Machine-learning estimates, not calculations

With ML-r2SCAN+rVV10, we obtain for LaPb3(100) on Mg(10-11) an ideal work of separation of 1.24 J/m2.

With ML-r2SCAN+rVV10, we obtain for the rock salt-structured KCl(001)/Co(0001) interface (remark: this method failed a lab check: a work of adhesion's change between two substrates) an ideal work of separation of 0.46 J/m2.

With ML-r2SCAN+rVV10, we obtain for P-3m1 MgBr2(0001) on Imma Ca3GeO(110) an ideal work of separation of 0.39 J/m2.

Calculations on LaCuOSe(102) on Li2AgSb(110) with ML-r2SCAN+rVV10 yield an ideal work of separation of 0.9 J/m2.

With ML-r2SCAN+rVV10, we obtain for Nb2Se(100) on ScAl3(110) an ideal work of separation of 1.79 J/m2.

With ML-r2SCAN+rVV10, we obtain for YbIn(100) on HfSiS(001) an ideal work of separation of 1.37 J/m2.

With ML-r2SCAN+rVV10, we obtain for NdZn(111) on Ho(0001) an ideal work of separation of 2.46 J/m2.

With ML-r2SCAN+rVV10, we obtain for P63/mmc PdTe(10-10) on I41/amd BaCu2O2(001) (remark: this method failed a lab check: work of separation) an ideal work of separation of 0.94 J/m2.

Calculations on WC(10-10) on NbB2(10-11) with ML-r2SCAN+rVV10 yield an ideal work of separation of 3.66 J/m2.

With ML-r2SCAN+rVV10, we obtain for Pm-3m TaIr3(100) on P63mc MgTe(11-20) (remark: this method failed a lab check: work of separation) an ideal work of separation of 2.43 J/m2.

With ML-r2SCAN+rVV10, we obtain for ZrN(100) on BiScO3(010) (remark: this method failed a lab check: work of separation) an ideal work of separation of 2.49 J/m2.

Calculations on I4/mcm Ir3Si(110) on Pbam Y4C5(100) with ML-r2SCAN+rVV10 yield an ideal work of separation of 3.34 J/m2.

With ML-r2SCAN+rVV10, we obtain for bcc W(100) on HfGe2(001) an ideal work of separation of 4.59 J/m2.

With ML-r2SCAN+rVV10, we obtain for ScAl3(111) on Ti5Te4(100) an ideal work of separation of 0.8 J/m2.

Calculations on the HfO2(210) (polar orthorhombic hafnia type)/Fe(110) interface with ML-r2SCAN+rVV10 (remark: this method failed a lab check: a work of adhesion's change between two substrates) yield an ideal work of separation of 1.55 J/m2.

With ML-r2SCAN+rVV10, we obtain for the cuprite-structured Cu2O(111)/Fe(110) interface (remark: this method failed a lab check: a work of adhesion's change between two substrates) an ideal work of separation of 2.68 J/m2.